Estimates for ideal, clean interfaces

Formula; Method; Remark; Ideal work of separation [J m-2]
WC-type ZrTe(10-10)/rhombohedral Pd20Te7(01-12); ML-predicted r²SCAN+rVV10; -; 1.15
rhombohedral NiS(10-11)/cubic LiZn(100); ML-predicted r²SCAN+rVV10; -; 2.13
interface between Ca(001) and LaGaO3(100) (orthorhombic perovskite structure); ML-predicted r²SCAN+rVV10; this method failed a lab check: a work of adhesion's change between two substrates; 2.18
cubic LaPb3(100)/β-In2S3(001); ML-predicted r²SCAN+rVV10; this method failed a lab check: work of separation; 1.14
orthorhombic Ti6Ge5(011)/fluorite-type PtIn2(111); ML-predicted r²SCAN+rVV10; -; 2.19
bcc W(100)/anti-ThCr2Si2-type Gd2BiO2(103); ML-predicted r²SCAN+rVV10; -; 3.04
cubic VN(100)/tetragonal MgSiAs2(001); ML-predicted r²SCAN+rVV10; this method failed a lab check: work of separation; 1.14
bcc Na(110)/cubic Ir3Ge7(110); ML-predicted r²SCAN+rVV10; -; 1.54
antiperovskite Ti3InN(100)/tetragonal Ga2Te5(121); ML-predicted r²SCAN+rVV10; this method failed a lab check: work of separation; 2.56
cubic NdSe(100)/hexagonal PdTe(10-10); ML-predicted r²SCAN+rVV10; -; 1.23
tetragonal Pd4Se(100)/cubic BeSe(110); ML-predicted r²SCAN+rVV10; this method failed a lab check: work of separation; 1.47
tetragonal TiAl3(112)/orthorhombic K2S3(010); ML-predicted r²SCAN+rVV10; this method failed a lab check: work of separation; 2.19